Rough figures, taken from calculations and perturbed at random.

Note that the approximate HSE06 metastable transition level above valence band (+3/+2) for a nitrogen dopant on an oxygen site adjacent to a lanthanum dopant on a hafnium site (NO–LaHf) in hafnon (HfSiO$_{4}$) (remark: the host may rearrange around La_Hf–N_O(+3)) is about 1.1 eV.
The approximate HSE06 data give the metastable transition level above valence band (-5/-6) for a zinc dopant on an aluminum site adjacent to a carbon dopant on an aluminum site (ZnAl–CAl) in α-Al$_{2}$O$_{3}$ (remark: C_Al–Zn_Al(-6) has rearranged away from the named sites; the host may rearrange around C_Al–Zn_Al(-6); C_Al–Zn_Al(-6) may not be converged) as 6.4 eV.
Approximate HSE06 | a tin dopant on a hafnium site adjacent to a magnesium dopant on a hafnium site (SnHf–MgHf) in m-HfO$_{2}$ | metastable transition level above valence band (-2/-3) | 4.87 eV
Turning to a vacancy on the indium sublattice adjacent to a nitrogen dopant on an oxygen site (VIn–NO) in cubic In$_{2}$O$_{3}$, the approximate HSE06 metastable transition level above valence band (+3/+2) amounts to 0.29 eV.
This section concerns a nitrogen dopant on an oxygen site adjacent to a carbon dopant on an oxygen site (NO–CO) in m-ZrO$_{2}$ (remark: a level of C_O–N_O may be missing), whose metastable transition level above valence band (0/-1) in approximate HSE06 is about 3.45 eV.
At the approximate r²SCAN level, the metastable transition level above valence band (0/-1) for a boron dopant on a silicon site adjacent to a boron dopant on a silicon site (BSi–BSi) in hafnon (HfSiO$_{4}$) (remark: the host may rearrange around B_Si–B_Si(0)) is about 0.5 eV.
Our approximate HSE06 estimate of the metastable transition level above valence band (0/-1) for a magnesium dopant on a zirconium site adjacent to a chlorine dopant on an oxygen site (MgZr–ClO) in monoclinic ZrO$_{2}$ is about 0.88 eV.
Method: approximate HSE06; property: metastable transition level above valence band (+1/0); structure: a tungsten dopant on a hafnium site adjacent to a carbon dopant on an oxygen site (WHf–CO) in monoclinic HfO$_{2}$ (remark: C_O–W_Hf can rearrange into a lower defect); value: 2.07 eV.
The approximate r²SCAN value of the metastable transition level above valence band (-1/-2) for an oxygen self-interstitial adjacent to an oxygen self-interstitial (O$_\text{i}$–O$_\text{i}$) in hexagonal La$_{2}$O$_{3}$ (P-3m1) is about 0.7 eV.
